formula, space group, method, result
LiEu2(CN2)Br3, Fd-3m, ML-r2SCAN and HSE06, optical permittivity ε_opt 3.55
Pu3ZrO8, P1, "ML-HSE06, on the structure from r2SCAN", electronic contribution to the relative permittivity at the HSE06 level 5.16
Ba4Sr4MgBeS10, P1, ML-HSE06, optical permittivity ε_opt 4.44
Ba2Be(OH)6, P2_1/c, ML-HSE06, optical permittivity ε_opt 2.80
BaPt2P3, P2_1/c, ML-r2SCAN, electronic contribution to the dielectric constant from r2SCAN 17.7
Ba6SnNb4O18, R-3m, ML-r2SCAN, electronic contribution to the dielectric constant from r2SCAN 4.54
Ba2Sn3O8, P-1, ML-r2SCAN+U and HSE06, optical permittivity ε_opt 3.40
In3FeO6, R3, "ML-HSE06, on the structure from r2SCAN+U", optical permittivity ε_opt 4.47